Estimates for ideal, clean interfaces

When rhombohedral PdCoO₂(011̄5)/trigonal Ti₂O(011̄1) is calculated with estimated r2SCAN+rVV10, the work per unit area to separate the interface into two free surfaces is 4.11 J m⁻². When hexagonal Pd₂Ge(112̄1)/hexagonal WC(101̄1) is calculated with estimated r2SCAN+rVV10, the work per unit area to separate the interface into two free surfaces is 3.24 J m⁻². When hexagonal MoSe₂(0001)/cubic LiF(100) is calculated with estimated r2SCAN+rVV10, the work per unit area to separate the interface into two free surfaces is 0.3 J m⁻². When orthorhombic CuTe(001)/hexagonal GaN(0001)B is calculated with estimated r2SCAN+rVV10 (remark: this method failed a lab check: work of separation), the work per unit area to separate the interface into two free surfaces is 0.6 J m⁻². We ran estimated r2SCAN+rVV10 on Fm-3m NbN(100) on Pm-3m YAg(100) and found that its work per unit area to separate the interface into two free surfaces is 2.87 J m⁻². When Fd-3m NdMg2(111) on P21/m Ir4Si5(001) is calculated with estimated r2SCAN+rVV10, the work per unit area to separate the interface into two free surfaces is 3.25 J m⁻². When cubic Li(110)/monoclinic TaAs₂(201̄) is calculated with estimated r2SCAN+rVV10, the work per unit area to separate the interface into two free surfaces is 2.32 J m⁻². We ran estimated r2SCAN+rVV10 on tetragonal Ta₅Si₃(101)/cubic ScNiBi(110) (remark: this method failed a lab check: work of separation) and found that its work per unit area to separate the interface into two free surfaces is 2.68 J m⁻². When Fm-3m NdTe(100) on Fm-3m Ni(100) is calculated with estimated r2SCAN+rVV10, the work per unit area to separate the interface into two free surfaces is 2.43 J m⁻². We ran estimated r2SCAN+rVV10 on cubic PrMg(111)/orthorhombic CrB₄(001) and found that its work per unit area to separate the interface into two free surfaces is 3.13 J m⁻². When HfO₂(110) [Pca2₁]/rhombohedral SrZrN₂(101̄4) is calculated with estimated r2SCAN+rVV10, the work per unit area to separate the interface into two free surfaces is 2 J m⁻². We ran estimated r2SCAN+rVV10 on rhombohedral PdCoO₂(0001)/tetragonal Sr₄As₂O(101) (remark: this method failed a lab check: work of separation) and found that its work per unit area to separate the interface into two free surfaces is 2.54 J m⁻².